Formula  Symmetry  Case  Theory  Remark  Result
Ag4CdGe2S7  Cc, no. 9  F at an interstitial site (F(i))  an ML model of the study of a defect (r²SCAN, against HSE06's band edges)  further charges may be stable  defect formation energy at mid-gap under the most favorable growth conditions 0.75 eV
Mg2ZnSe2S(010) surface  P21, no. 4  -  ML-DFT-r2SCAN  -  ionization potential 6.51 eV
La3Rh2Pt(111) surface  Cmcm, no. 63  -  an ML model of the study of adsorption in HSE06 (starting from r²SCAN's structures)  -  E_ads(N) from HSE06 -0.62 eV
Ba4P2S(001) surface  I-42d, no. 122  -  ML-r²SCAN+rVV10  -  ionization potential 3.03 eV
TaB2 (0001) grown on Sr2TiO4 (001)  -  -  ML-r²SCAN+rVV10  this method failed a lab check  W_sep 1.56 J/m^2
K impurity in Ir at T = 400 K  -  -  ML-DFT-r2SCAN  -  Gibbs energy of GB segregation -2.13 eV
Sr3SmNi10As6P2  I4/mmm, no. 139  -  ML-DFT-r2SCAN  -  enthalpy of formation -0.77 eV atom⁻¹
TiPt3/β-Ga2O3 (001) Schottky contact  -  -  ML-r²SCAN with HSE06 band edges  this method failed a lab check  electron Schottky barrier 0.38 eV